Surrogate-model predictions

## Pmc21 AlInN2(010) [wurtzite (10-10)] with an Im-3m Li(110) overlayer
ML-r²SCAN+rVV10 results
remark: this method failed a lab check: work of separation
work of interfacial separation: 2.09 J/m2

## I4/mcm KN3(112) with a P-6m2 MoC(10-10) overlayer
ML-r²SCAN+rVV10 results
remark: this method failed a lab check: work of separation
work of interfacial separation: 0.79 J/m2

## Pm-3m ThTe(110) with a Fm-3m Au(111) overlayer
ML-r²SCAN+rVV10 results
work of interfacial separation: 2.24 J/m2

## P-3m1 CaI2(0001) with an I4/mmm In(110) overlayer
ML-r²SCAN+rVV10 results
remark: this method failed a lab check: work of separation
work of interfacial separation: 0.23 J/m2

## P63/m Si3N4(10-10) with a Pm-3m TiRe(111) overlayer
ML-r²SCAN+rVV10 results
remark: this method failed a lab check: work of separation
work of interfacial separation: 3.51 J/m2

## Fm-3m LaSe(100) with a P63/mmc Ta2AlC(0001) overlayer
ML-r²SCAN+rVV10 results
work of interfacial separation: 2.07 J/m2

## Cmcm TaB(010) with an I41md NbP(103) overlayer
ML-r²SCAN+rVV10 results
work of interfacial separation: 4.88 J/m2

## F-43m YNiSb(110) with a P42/mnm CrO2(110) overlayer
ML-r²SCAN+rVV10 results
remark: this method failed a lab check: work of separation
work of interfacial separation: 2.6 J/m2

## Fm-3m Pd(111) on P4/mbm Mo3B2(110)
ML-r²SCAN+rVV10 results
work of interfacial separation: 5.12 J/m2

## Co(0001) on top of TaN(10−11) (ε-TaN type)
ML-r²SCAN+rVV10 results
remark: this method has passed no lab check, and failed one on pairs that react
work of separation (WoS): 3.46 J/m2

## I-42d CuGaSe2(103) with an I41/amd Sn(101) overlayer
ML-r²SCAN+rVV10 results
remark: this method failed a lab check: work of separation
work of interfacial separation: 0.95 J/m2

## I4/mmm TiAl3(101) with a P6/mmm YCu5(0001) overlayer
ML-r²SCAN+rVV10 results
work of interfacial separation: 3.27 J/m2

## P63/mmc K3Bi(0001) with a Fm-3m BaF2(110) overlayer
ML-r²SCAN+rVV10 results
work of interfacial separation: 0.43 J/m2

## P2/c ScTaO4(110) with a P41212 SiO2(001) overlayer
ML-r²SCAN+rVV10 results
work of interfacial separation: 2.21 J/m2

## Pt3Sn(111) on top of scheelite-type SrMoO4(001)
ML-r²SCAN+rVV10 results
remark: this method failed a lab check: a work of adhesion's change between two substrates
work of separation (WoS): 0.7 J/m2

## P4/nmm AgLaOS(102) with a Fm-3m Li2Se(110) overlayer
ML-r²SCAN+rVV10 results
work of interfacial separation: 0.76 J/m2

## Pm-3m LaPb3(111) with a Fm-3m DyH2(111) overlayer
ML-r²SCAN+rVV10 results
work of interfacial separation: 1.31 J/m2

## I4/mmm MoSi2(101) with a P4/mcc NbTe4(100) overlayer
ML-r²SCAN+rVV10 results
work of interfacial separation: 1.09 J/m2

## I4/mmm Ba4As2O(101) with a Pm-3m HoRh(100) overlayer
ML-r²SCAN+rVV10 results
remark: this method failed a lab check: work of separation
work of interfacial separation: 1.72 J/m2

## P63/mcm Hf5Ge3(10-10) on I-42d ZnGeAs2(110)
ML-r²SCAN+rVV10 results
remark: this method failed a lab check: work of separation
work of interfacial separation: 2.57 J/m2

## Fd-3m MgAl2O4(100) with a Fm-3m CsF(100) overlayer
ML-r²SCAN+rVV10 results
work of interfacial separation: 1.39 J/m2

## Fm-3m ThGe(100) with a Pm-3n Nb3Ge(110) overlayer
ML-r²SCAN+rVV10 results
work of interfacial separation: 2.76 J/m2

## I4/mmm Ba3In2O6(001) with a Fdd2 Y3Ge5(001) overlayer
ML-r²SCAN+rVV10 results
remark: this method failed a lab check: work of separation
work of interfacial separation: 0.72 J/m2

## Pm-3m MgPd(100) with a C2/m Nb6C5(110) overlayer
ML-r²SCAN+rVV10 results
work of interfacial separation: 3.1 J/m2